Neural-network predictions (not first-principles results).

a-SiO₂/(Lu,V)Ox/a-HfO₂ (Lu:V = 75:25 in the interlayer) | ML-r2SCAN meta-GGA (remark: a learned potential made the glass; this method failed a lab check; the HfO2 is largely crystalline) | ΔVt -0.171 V
triclinic ZnNaB₃O₆ (space group P1̄, No. 2), at 300 K | ML-r2SCAN meta-GGA | kL (no isotope scattering) 2.33 W m⁻¹ K⁻¹
P6/mmm LaGa2(10-12) on P-3m1 CaCd2As2(0001) | ML-r2SCAN+rVV10 (remark: this method failed a lab check) | work of separation W_sep 1.62 J m⁻²
ZrH on diamond(111) | ML-r2SCAN with HSE06 band edges (remark: this method failed a lab check) | n-type barrier height 4.24 eV
orthorhombic Sn₃RhLa₂ (space group Fmmm, No. 69) | ML-r2SCAN meta-GGA | plasma frequency ωp 1.96 eV
Cd2P2O7 (space group C2/c) | ML-r2SCAN meta-GGA | bulk elastic modulus 97 GPa
KNaTe2O7 (space group P-1) | ML-r2SCAN meta-GGA | clamped-ion permittivity ε∞ computed with the r2SCAN functional 3.20
Mg14RhS7O22F15 (space group R3m) | ML-r2SCAN meta-GGA | εs 6.18
amorphous Fe88Ta12 oxide | ML-r2SCAN+rVV10 (remark: a learned potential made the glass) | ρ 5.79 g/cc
Sr2ScSbO6 (space group P21/c), at 300 K | ML-r2SCAN meta-GGA | kL (no isotope scattering) 3.7 W m⁻¹ K⁻¹
In0.9375Al0.0625P/In0.4375Al0.5Ga0.0625As0.375P0.625 on Al0.5Ga0.5P(001) | ML-HSE06 + spin-orbit coupling (remark: this method failed a lab check) | Ev(In₀.₉₃₇₅Al₀.₀₆₂₅P) - Ev(In₀.₄₃₇₅Al₀.₅Ga₀.₀₆₂₅As₀.₃₇₅P₀.₆₂₅) 0.13 eV
crystalline HfC on amorphous SiO2 | ML-r2SCAN meta-GGA (remark: a learned potential made the glass) | unrelaxed W_sep 1.02 J m⁻²